# Approximate values from a learned model for possibly hypothetical materials

- Np2AlRb3O9 (space group P-3m1): ML-r²SCAN in-plane (ab) hole effective mass 23.9 m0
- IrLaAs (space group I41md): ML-r²SCAN imaginary relative permittivity (2nk) at 633 nm 17.8
- PdMgBa2 (space group P4/mmm): ML-r²SCAN V/N 36.1 A^3/atom
- Zn2SnSiP4 (space group I-4), neutral P vacancy, P-rich: ML-r²SCAN defect formation energy (no ionic relaxation) 3.19 eV